crystalline Re on amorphous HfO2 with 7 O/nm² between them was studied in ML-r²SCAN (remark: a learned potential made the glass; this method failed a lab check), where its EWF equals 4.9 eV.

the a-SiO₂/a-HfO₂ heterostructure with a ternary oxide interlayer of 75 cation% P and 25 cation% Yb was studied in ML-r²SCAN (remark: a learned potential made the glass; this method failed a lab check; the HfO2 is largely crystalline), where its ΔV_T equals -0.35 V.